At the ML-r²SCAN+rVV10 level, YGaI (2L) (remark: this method failed a lab check) shows a work of separation of 0.236 J/m².
According to ML-r²SCAN, Sc in Pt at 550 K has a free energy of segregation to grain boundaries of -0.17 eV.